Calculated results with some random noise added

formula & space group & system & functional & remark & result \\
\hline
monoclinic HfO2 & - & In_Hf-Sc_Hf complex & approximate HSE06 & the host may rearrange around In_Hf–Sc_Hf(+1); the host may rearrange around In_Hf(+1); the host may rearrange around Sc_Hf(+1) & binding energy (positive if they attract) (Fermi level at the host's own trapped hole's level) -0.1 eV \\
HfZrO4 & Pc & W at a Hf site next to an O vacancy, an ordered alloy & approximate HSE06 & some electrons of W_Hf–v_O(-4) may be the host's own; some electrons of W_Hf(-3) may be the host's own & fixed-charge binding energy for W_Hf(-3) + v_O(-1) → W_Hf–v_O(-4) 1.3 eV \\
α-GaN & - & Ca on Ga's site next to a vacancy of Ga & approximate HSE06 & Ca_Ga–v_Ga(-4) may not be converged; Ca_Ga–v_Ga can rearrange into a lower defect & binding energy (positive if they attract) (Ca_Ga(-1) + v_Ga(-3) → Ca_Ga–v_Ga(-4)) -1.06 eV \\